- Tl2CuAsO4 (#4): ML-r2SCAN+U shifted to the HSE06 gap birefringence at long wavelengths 0.069
- YInTeO6 (P312): ML-r2SCAN shifted to the HSE06 gap birefringence at long wavelengths 0.050